- Al₂Zn (I4/mmm, #139): ML-r2SCAN meta-GGA unscreened plasma frequency 9.71 eV
- LiAlTe2 (I-42d), Zn on Li's site, in the growth that favours it most: ML-r²SCAN+rVV10 with HSE06 band edges (remark: further charges may be stable) energy of defect formation with the Fermi level at the gap centre 0.41 eV
- MgHgBe₂S₄ (1 0 2) (I4̄2m, #121): ML-r²SCAN+rVV10 VBM depth below vacuum 6.43 eV
- Mg₂P₂O₇/GaN insulator-semiconductor interface: ML-r²SCAN with hybrid band edges (remark: a learned potential made the glass; this method failed a lab check) conduction band discontinuity (Mg₂P₂O₇ relative to GaN) 3.81 eV
- Ba₃(BO₃)P (P6₃/mmc, #194), substitutional nitrogen on the oxygen site: ML-DD-RSH-CAM (remark: further charges may be stable) transition level ε(0/−) measured from the VBM 0.92 eV
- C2/m Ta2Te3(20-1) on P-3m1 Sm2O2S(01-11): ML-r²SCAN+rVV10 with HSE06 band edges (remark: this method failed a lab check; 4f levels left out) electron injection barrier 2.76 eV
- CaMg₂Si₂ (I4/mmm, #139): ML-r2SCAN meta-GGA (remark: without LO-TO splitting) highest phonon wavenumber at q = 0 (without LO–TO splitting) 402 1/cm
- HfSbTe (1 1 0) (P4/nmm, #129): ML-BEEF-vdW, on RPBE's structures BEEF-vdW hydrogen adsorption energy E_ads -0.22 eV
- Zr₇Rh₆ (0001) (R3̄m, #166): ML-BEEF-vdW, on RPBE's structures BEEF-vdW hydrogen adsorption energy E_ads -0.84 eV
- VPd2 on Si(110), with segregated As: ML-r²SCAN with HSE06 band edges (remark: this method failed a lab check) electron injection barrier 0.49 eV
- Zr₀.₉Al₀.₁O₁.₉₅/Si insulator-semiconductor interface: ML-r²SCAN with hybrid band edges (remark: a learned potential made the glass; this method failed a lab check) conduction band discontinuity (Zr₀.₉Al₀.₁O₁.₉₅ relative to Si) 1.16 eV
- Na3Cd2PaS6 (C2/m): ML-r²SCANh ΔH_f -1.42 eV per atom
- Co₂BeB (P4̄2m, #111): ML-HSE06 hybrid DFT predicted bandgap energy 0.00 eV
- Hg₀.₀₆₂₅Zn₀.₉₃₇₅S₀.₃₇₅Te₀.₆₂₅/InAlAs (In fraction 0.625) interface on InP(001): ML-HSE06 + SOC (remark: this method failed a lab check) CBO (In₀.₆₂₅Al₀.₃₇₅As relative to Hg₀.₀₆₂₅Zn₀.₉₃₇₅S₀.₃₇₅Te₀.₆₂₅) -0.43 eV
- BiMgO₃ (R3̄, #148), substitutional tin on the bismuth site: an ML model of the study of a defect (r²SCAN, against HSE06's band edges, with one trapped carrier's self-interaction removed) (remark: further charges may be stable) defect formation energy for a midgap Fermi level, minimized over the allowed atomic chemical potentials 0.96 eV
- amorphous Al73Ta21As6 oxide: ML-r2SCAN meta-GGA (remark: a learned potential made the glass) formation energy E_f -3.01 eV per atom
- Ni4Zn3Sn (Pmmn): ML-r2SCAN meta-GGA compression modulus 155 GPa
- SrTaMo (0 1 0) (Cm, #8): ML-r2SCAN meta-GGA work function Φ 2.99 eV
- InSb (P63mc), Ni on In's site, in the growth that favours it most: ML-r²SCAN+rVV10 with HSE06 band edges (remark: further charges may be stable) energy of defect formation with the Fermi level at the gap centre 1.67 eV
- ScNi₆In₆ (Immm, #71): ML-r2SCAN meta-GGA predicted bandgap energy 0.00 eV
- SiO₂ (001) (P4₁2₁2)/orthorhombic SrV₂O₆ (001) interface: ML-r²SCAN+rVV10 (remark: this method failed a lab check) work of separation W_sep 1.80 J/m²
- BiScO₃/KNbO₃ interface on NdScO₃(001): an ML model of a dielectric-dependent hybrid + SOC (remark: this method failed a lab check) VBO (BiScO₃ relative to KNbO₃) 0.55 eV
- Sr₀.₅Pb₀.₅HfO₃/CaHf₀.₂₅Ti₀.₇₅O₃ interface on SrTiO₃(001): an ML model of a dielectric-dependent hybrid + SOC (remark: this method failed a lab check) CBO (CaHf₀.₂₅Ti₀.₇₅O₃ relative to Sr₀.₅Pb₀.₅HfO₃) -0.84 eV
- K (110)/M′-fergusonite-structured YTaO₄ (010): ML-r²SCAN+rVV10 (remark: this method failed a lab check) work of separation W_sep 0.39 J/m²